Rb4Ta3NbB8O24 [Fmm2] by ML-r²SCAN → static relative permittivity 11.5
SrLaAgTeSe2 [Cmcm] by ML-r2SCAN and r2SCAN+rVV10 → static relative permittivity 14.5
CH6N5NaO3 [C2/c] by ML-r²SCAN → static relative permittivity 4.71
Cr5Si2O12 [P-1] by ML-r2SCAN and HSE06 → static relative permittivity 9.3
C6H5NO4S [P21/c] by ML-r²SCAN → static relative permittivity 4.32
Ba2CaS3 [P1] by ML-r2SCAN and r2SCAN+rVV10 → static relative permittivity 12.9
YAlN2 [P21/c] by ML-HSEsol → static relative permittivity 17.2
C24H24N4O4Si [P-1] by ML-r2SCAN+rVV10 and HSE06 → static relative permittivity 3.87
LaAgZnTeO6 [P21] by ML-r²SCAN → static relative permittivity 17.3
Rb2CaTa2O7 [I4/mmm] by ML-r2SCAN and HSE06 → static relative permittivity 43.4
UO2Br2 [Pnma] by ML-r²SCAN → static relative permittivity 9.9
CdBeS2 [Cm] by ML-r²SCAN → static relative permittivity 8.8